Surrogate-model predictions

Compound  Symmetry  Case  Functional  Remark  Result
4H-silicon carbide  P63mc  N_Si–Sc_Si pair  ML-HSE  -  Eb for neutral defects (isolated defects minus complex) 2.58 eV
diamond cubic silicon  -  Ru_Si–H_i pair  ML-predicted HSE  shallow levels aren't counted  (+/0) charge transition level above the VBM 0.79 eV
rutile tin dioxide  -  F_O–Hf_Sn pair  ML-estimated HSE  -  Eb for (F_O-Hf_Sn)• formed from F_O• + Hf_Sn× (isolated defects minus complex) 0.15 eV
HfSiO4  I41/amd  La on Hf's site next to Nb on Si's site  ML-HSE  -  Eb for neutral defects (isolated defects minus complex) 4.58 eV
SiO2  P3221  C migration by the interstitial mechanism, α-quartz, charge +4  surrogate r²SCAN  -  migration barrier 1.43 eV
bixbyite In2O3  Ia-3  S on O's site next to W on In's site  ML-predicted HSE  shallow levels aren't counted  (7+/5+) charge transition level above the VBM 0.06 eV
wurtzite gallium nitride  P63mc  B_Ga–Sr_Ga pair  estimated HSE  shallow levels aren't counted  (0/-) charge transition level above the VBM 1.04 eV
garnet YAG  -  Ta_i diffusion, q=+5  surrogate r²SCAN  -  migration barrier 1.72 eV
β-silicon nitride  P63/m  Ag_Si–Mn_Si pair  ML-estimated HSE  -  Eb for (Ag_Si-Mn_Si)′′′′′ formed from Ag_Si′′′ + Mn_Si′′ (isolated defects minus complex) -2.15 eV
2H-tungsten diselenide  -  Te_Se–Ti_W pair  surrogate HSE  shallow levels aren't counted  (-/2-) charge transition level below the CBM 0.72 eV
wurtzite zinc oxide  P63mc  Cl_O–Te_O pair  estimated HSE  -  Eb for neutral defects (isolated defects minus complex) 0.01 eV
ordered Hf0.5Zr0.5O2  Pc  Vac_O–Li_i pair, alloy with ordered site occupancy  ML-HSE  shallow levels aren't counted  (+/0) charge transition level below the CBM 0.84 eV
beta-gallium(III) oxide  -  Mo_Ga–Vac_Ga pair  estimated HSE  -  Eb for Fermi energy at the conduction band edge (isolated defects minus complex) 0.49 eV
monoclinic hafnia  P21/c  Lu_Hf–O_i pair  ML-predicted HSE  -  Eb for Fermi energy at the conduction band edge (isolated defects minus complex) -0.13 eV
zinc blende gallium arsenide  -  Si_i diffusion, q=+4  ML-predicted HSE  -  migration barrier 1.77 eV
zircon-type ZrSiO4  -  Pd_i diffusion, q=0  ML-estimated r²SCAN  -  migration barrier 0.12 eV
zinc-blende InP  F-43m  Cl on P's site next to interstitial H  surrogate HSE  -  Eb for Fermi energy at the conduction band edge (isolated defects minus complex) 1.03 eV
ordered crystalline IGZO  -  Ca_i diffusion, q=+2  surrogate r²SCAN  -  migration barrier 1.16 eV
anatase titanium dioxide  -  Co_i diffusion, q=0  ML-r²SCAN  -  migration barrier 0.79 eV
A-type lanthana  -  Y_La–Be_i pair  ML-HSE  shallow levels aren't counted  (2+/0) charge transition level above the VBM 4.02 eV
ceria (cerium dioxide)  Fm-3m  N_i–N_i pair  ML-estimated HSE  -  Eb for Fermi energy at mid-gap (isolated defects minus complex) 1.37 eV
2H-molybdenum disulphide  -  Fe_Mo–Ta_Mo pair  ML-HSE  -  Eb for (Fe_Mo-Ta_Mo)′ formed from Fe_Mo× + Ta_Mo′ (isolated defects minus complex) -0.11 eV
carbon  Fd-3m  substitutional magnesium impurity complexed with a vanadium interstitial defect  ML-estimated HSE  shallow levels aren't counted  (0/-) charge transition level above the VBM 3.66 eV
alpha-aluminum oxide  R-3c  Hf_Al–Na_Al pair  ML-predicted HSE  -  Eb for (Hf_Al-Na_Al)•• formed from Hf_Al• + Na_Al• (isolated defects minus complex) 0.13 eV